Estimates, from a fitted model

Columns: ML-estimated temperature of fusion [kelvin]; ML-estimated polycrystalline shear modulus [GPa]; ML-estimated volume per atom [Å³]
LuTi₂In₄: 1400, 46.0, 21.2
Rb₃PrF₆: 1300, 13.2, 21.4
B₄Si (R3̄m): 1900, 139, 9.70
La₇P₃: 1700, 29.6, 29.1
Ca₅Zn₂: 840, 10.6, 34.2
NdSb₂: 1500, 30.4, 28.3
Ag0.93Te0.07: 1100, 24.8, 18.28
LaCu6Se6: 1200, 24.7, 19.52
Br₂Pt: 680, 8.7, 27.1
CsS₂: 720, 5.6, 34.1
H₆LaRb₃: 890, 11.1, 21.6
ordered K₀.₅Rb₀.₅PbCl₃: 690, 8.6, 29.7
VSnPt: 1500, 47.5, 18.52
CoBr3: 500, 8.9, 26.4
RbB: 950, 7.2, 33.1
Cd₃Ce₂Sn₅: 1100, 23.5, 26.1